To the reader: each result here is what a machine-learned model estimates the named functional would give, not a calculation or measurement. Some random noise has been added.

Using ML-hybrid DFT (HSE06), we find that the association energy (positive = bound) for neutral pair from neutral constituents for the (Zr_{i} + Fe_{Mo}) complex in 2H-molybdenum disulfide is 1.7 eV.
Property: binding energy (positive if they attract) (between neutral defects); system: Ag on B's site next to Br on As's site in cubic BAs (F-43m); ML-hybrid DFT (HSE06) value: 3.18 eV.
For the pairing energy for neutral pair from neutral constituents (positive means attraction) of the boron–gold complex (B_i–Au_i) in quartz-type germanium dioxide, ML-hybrid DFT (HSE06) yields 1.8 eV.
With exchange and correlation described by ML-hybrid DFT (HSE06), the binding energy Eb (> 0 is attractive) for neutral pair from neutral constituents for a defect pair of an aluminum-on-scandium substitution and an antimony-on-oxygen substitution in cubic scandium oxide is 0.75 eV.
Question: For hydrogen at the oxygen position complexed with interstitial zinc in anatase O₂Ti (I4₁/amd), what is the binding energy (positive if they attract) (between neutral defects) in ML-hybrid DFT (HSE06)? Answer: 1.3 eV.
With exchange and correlation described by ML-hybrid DFT (HSE06), the binding energy (energy cost of separating the pair) for neutral defects for a defect pair of an interstitial Ta atom and an interstitial Pd atom in cubic scandium(III) oxide is 1.5 eV.
Applied to the Mg-Ga pair (Mg_Ge–Ga_Ge) in α-quartz germania, ML-hybrid DFT (HSE06) gives the complex binding energy (energy cost of separating the pair) for neutral pair from neutral constituents as 0.5 eV.
For the complex formed by S on the Te site and Sc on the Cd site (S_Te–Sc_Cd) in zinc-blende cadmium telluride, ML-hybrid DFT (HSE06) gives the binding energy for neutral pair from neutral constituents (positive means attraction) as 0.9 eV.
Note on a substitutional nitrogen impurity at the oxygen site adjacent to a substitutional vanadium impurity at the zirconium site in baddeleyite (zirconium dioxide): binding energy (positive if they attract) (between neutral defects) with ML-hybrid DFT (HSE06) is about 3.8 eV.
Within ML-hybrid DFT (HSE06), the complex binding energy for neutral defects (positive = bound) for interstitial B paired with substitutional Br in cubic C (Fd-3m) comes to about 3.1 eV.
Question: For a complex of an added Cu atom on top of the layer and an adsorbed B atom at nearest-neighbour separation in monolayer MoS₂, what is the complex binding energy (sum of the two neutral formation energies minus that of the neutral pair) in ML-hybrid DFT (HSE06)? Answer: about 0.88 eV.
Our ML-hybrid DFT (HSE06) estimate of the binding energy E<sub>b</sub> (neutral pair from neutral constituents, energy cost of separating the pair) for Br at the O position next to Cu at an interstitial site (Br<sub>O</sub>–Cu<sub>i</sub>) in wurtzite ZnO (P6<sub>3</sub>mc, #186) is about -0.6 eV.
Modelling interstitial W next to interstitial Zr in tetragonal SrTiO3 (I4/mcm) with ML-hybrid DFT (HSE06), one finds that the binding energy of the complex (positive means attraction) for neutral pair from neutral constituents is 0.77 eV.
Note that the ML-hybrid DFT (HSE06) pairing energy for neutral defects (> 0 is attractive) for the Pdᵢ-Vac_C complex in 4H-SiC (No. 186) is 6.5 eV.
